# Predictions of a model fitted to DFT for real and hypothetical materials

Q: What does ML-r2SCAN with HSE06's shift give for non-crystalline 26.6Al2O3-45.6MgO-27.8HfO2 (mol%) (remark: a learned potential made the glass; this method failed a lab check)?
A: The predicted E_g (Tauc) is 5.64 eV.

Task: estimate the ML-r2SCAN with HSE06's shift result for non-crystalline 54.5Al2O3-34.7TiO2-10.7B2O3 (mol%) (remark: a learned potential made the glass; this method failed a lab check).
Answer: predicted E_g (Tauc) 4.32 eV

Q: What does ML-r2SCAN with HSE06's shift give for non-crystalline 67.5SiO2-22.5La2O3-9.9Al2O3 (mol%) (remark: a learned potential made the glass; this method failed a lab check)?
A: The predicted E_g (Tauc) is 6.46 eV.

Task: estimate the ML-r2SCAN with HSE06's shift result for amorphous Ga4Se96 (remark: a learned potential made the glass; this method failed a lab check).
Answer: predicted E_g (Tauc) 1.42 eV

Task: estimate the ML-r2SCAN with HSE06's shift result for amorphous Ta36Se24Ga18Te22 (remark: a learned potential made the glass; this method failed a lab check).
Answer: predicted E_g (Tauc) 1.77 eV

Task: estimate the ML-r2SCAN with HSE06's shift result for non-crystalline In32Bi22Se17Te29 (remark: a learned potential made the glass; this method failed a lab check).
Answer: predicted E_g (Tauc) 0.66 eV

Task: estimate the ML-r2SCAN with HSE06's shift result for non-crystalline 79.8Al2O3-12.5Lu2O3-7.7SiO2 (mol%) (remark: a learned potential made the glass; this method failed a lab check).
Answer: predicted E_g (Tauc) 5.70 eV

Q: What does ML-r2SCAN with HSE06's shift give for non-crystalline 57HfO2-43PbO (mol%) (remark: a learned potential made the glass; this method failed a lab check)?
A: The predicted E_g (Tauc) is 3.33 eV.